BaSc2S4 (Pnma, No. 62) | ML-r2SCANh | estimated band gap: 2.33 eV
R-3 MgPdF6(01-12) on P63mc CdS(10-10) | ML-r2SCAN+rVV10 with HSE06 band edges | valence offset (film less substrate): -3.11 eV
Ba3Ge3Ni2 (Pmmm, No. 47) | ML-r2SCAN | estimated band gap: 0.00 eV
Sr6As2P2H18C15N4 (P-1, No. 2) | ML-r2SCAN | electronic permittivity: 3.73